Predictions of a model fitted to DFT for materials that may not exist (not simulated directly):

ML-DFT-r2SCAN run on Nb7BSe5O4 [P4/mmm, #123] finished: total magnetic moment per atom = 0.00 μB per atom
ML-DFT-r2SCAN run on TiCo6Mg5 [Cmmm] finished: total magnetic moment per atom = 0.00 μB per atom
ML-DFT-r2SCAN run on Nb4Mo3Al [Im-3m, #229] finished: total magnetic moment per atom = 0.00 μB per atom
ML-DFT-r2SCAN run on CaCe6Mn8Al7Ni10 [Cm] finished: total magnetic moment per atom = 0.01 μB per atom
ML-r2SCAN+U run on Fe3Ta2O8 [P212121, #19] finished: total magnetic moment per atom = 0.00 μB per atom
ML-DFT-r2SCAN run on ScRh [P4/mmm, #123] finished: total magnetic moment per atom = 0.00 μB per atom
ML-DFT-r2SCAN run on Ca2Y8Ga3Co2Ru [P3m1] finished: total magnetic moment per atom = 0.00 μB per atom
ML-r2SCAN+rVV10 run on K2C14Bi3 [P-1, #2] finished: total magnetic moment per atom = 0.00 μB per atom
ML-DFT-r2SCAN run on Sr4Al6Bi2Pd9Rh [Ibam, #72] finished: total magnetic moment per atom = 0.00 μB per atom
ML-DFT-r2SCAN run on KFeU2S4 [Cmcm, #63] finished: total magnetic moment per atom = 0.21 μB per atom
ML-r2SCAN+rVV10 run on Al6Cu7 [R-3m, #166] finished: total magnetic moment per atom = 0.00 μB per atom
ML-DFT-r2SCAN run on TiCu2Ga [Cmcm, #63] finished: total magnetic moment per atom = 0.00 μB per atom
ML-r2SCAN+rVV10 run on Ca6Bi3O [Cmc21] finished: total magnetic moment per atom = 0.04 μB per atom
ML-DFT-PBEsol run on YTa3Te6 [P-62m, #189] finished: total magnetic moment per atom = 0.00 μB per atom
ML-DFT-r2SCAN run on BiYWO6 [Pn-3m] finished: total magnetic moment per atom = 0.00 μB per atom
ML-r2SCANh run on SrLa3Ni2Ru2O12 [P1, #1] finished: total magnetic moment per atom = 0.02 μB per atom